At the ML-r²SCAN level, Y3RhCu3 (space group C2/m) shows a Fermi-surface rms average of v$_{F}$ of 3.31 ×10⁵ m/s.
According to ML-r²SCAN, Ca$_{3}$Mg$_{4}$Ga$_{4}$ intermetallic (space group No. 225) has a Fermi-surface rms average of v$_{F}$ of 4.96 ×10⁵ m/s.
At the ML-r²SCAN level, Sc$_{2}$Bi$_{2}$Cu$_{3}$ intermetallic (space group No. 63) shows a Fermi-surface rms average of v$_{F}$ of 4.64 ×10⁵ m/s.
At the ML-r²SCAN level, La$_{2}$FeZn$_{3}$Ga$_{4}$ intermetallic (space group No. 115) shows a Fermi-surface rms average of v$_{F}$ of 4.06 ×10⁵ m/s.